Surrogate-model predictions

{"compound": "P63/mmc Tl(10-10) on Pbcm PbO(100)", "method": "ML-r2SCAN+rVV10", "remark": "this method failed a lab check: work of separation", "interfacial work of separation [J/m²]": 0.38}
{"compound": "P63/mmc PtSn(10-11) on P42/mmc PtS(100)", "method": "ML-r2SCAN+rVV10", "remark": "this method failed a lab check: work of separation", "interfacial work of separation [J/m²]": 2.23}
{"compound": "film of Pm-3m ScPd3 (100) on P-4m2 Ga2AsP (100) [zincblende (110)]", "method": "ML-r2SCAN+rVV10", "remark": "this method failed a lab check: work of separation", "interfacial work of separation [J/m²]": 2.19}
{"compound": "P63/mmc Pm(0001) on Pm-3m LaMg(110)", "method": "ML-r2SCAN+rVV10", "interfacial work of separation [J/m²]": 1.86}
{"compound": "film of Pm-3m NdHg (110) on Pm-3n Nb3Pt (110)", "method": "ML-r2SCAN+rVV10", "interfacial work of separation [J/m²]": 2.96}
{"compound": "film of Fm-3m Cu (110) on F-43m ScNiSb (110)", "method": "ML-r2SCAN+rVV10", "remark": "this method failed a lab check: work of separation", "interfacial work of separation [J/m²]": 2.65}
{"compound": "film of F-43m CdS (110) on I4/mmm Bi2O2Se (103)", "method": "ML-r2SCAN+rVV10", "interfacial work of separation [J/m²]": 0.72}
{"compound": "film of P6/mmm LaZn5 (10-10) on P42/nmc Nb4O5 (101)", "method": "ML-r2SCAN+rVV10", "interfacial work of separation [J/m²]": 2.32}
{"compound": "film of Fm-3m SrO (100) on Cmcm La3TaO7 (100)", "method": "ML-r2SCAN+rVV10", "interfacial work of separation [J/m²]": 0.77}
{"compound": "I4/mcm Nb5Ge3(110) on Pm-3n Nb3Ge(110)", "method": "ML-r2SCAN+rVV10", "interfacial work of separation [J/m²]": 4.52}
{"compound": "film of C2/m AlNbO4 (20-1) on Cmc21 Rb2S3 (010)", "method": "ML-r2SCAN+rVV10", "interfacial work of separation [J/m²]": 0.62}
{"compound": "film of I41/amd ThSiO4 (100) on Cmcm CaSO4 (001)", "method": "ML-r2SCAN+rVV10", "interfacial work of separation [J/m²]": 0.67}
{"compound": "film of Fm-3m Ni (100) on R-3m PdCoO2 (0001)", "method": "ML-r2SCAN+rVV10", "interfacial work of separation [J/m²]": 5.15}
{"compound": "Im-3m W(111) on P4/mbm Nb3B2(100)", "method": "ML-r2SCAN+rVV10", "interfacial work of separation [J/m²]": 5.65}
{"compound": "film of P63/m Nb3S4 (10-10) on P63/mcm Sc5Ge3 (10-10)", "method": "ML-r2SCAN+rVV10", "interfacial work of separation [J/m²]": 2.42}
{"compound": "film of Pnma SrZnO2 (100) on Pnma Ca3SiO (110)", "method": "ML-r2SCAN+rVV10", "interfacial work of separation [J/m²]": 1.69}
{"compound": "film of Pm-3m Ti3AlN (111) on R-3m Bi4Se3 (0001)", "method": "ML-r2SCAN+rVV10", "interfacial work of separation [J/m²]": 2.42}
{"compound": "film of P4/nmm ZrSiSe (001) on Aea2 Si2CN4 (100)", "method": "ML-r2SCAN+rVV10", "remark": "this method failed a lab check: work of separation", "interfacial work of separation [J/m²]": 0.31}
{"compound": "film of Pnnm NiSb2 (101) on P-4m2 InGaSb2 (001) [zincblende (100)]", "method": "ML-r2SCAN+rVV10", "remark": "this method failed a lab check: work of separation", "interfacial work of separation [J/m²]": 1.06}
{"compound": "film of Pm-3m PdCu3 (110) on I41/amd TiO2 (101)", "method": "ML-r2SCAN+rVV10", "remark": "this method failed a lab check: work of separation", "interfacial work of separation [J/m²]": 1.16}
{"compound": "film of R-3m CuAlO2 (01-12) on F-43m AlP (110)", "method": "ML-r2SCAN+rVV10", "interfacial work of separation [J/m²]": 0.73}
{"compound": "interface between CuAu (101) and Mg-terminated MgB2 (0001)", "method": "ML-r2SCAN+rVV10", "remark": "this method has passed no lab check, and failed one on pairs that react", "interfacial work of separation [J/m²]": 2.77}
{"compound": "film of Fd-3m LaPt2 (110) on P63/mmc Mo2GaC (10-12)", "method": "ML-r2SCAN+rVV10", "interfacial work of separation [J/m²]": 2.67}
{"compound": "film of Cmcm CrB (010) on P6/mmm LaZn5 (10-10)", "method": "ML-r2SCAN+rVV10", "interfacial work of separation [J/m²]": 3.68}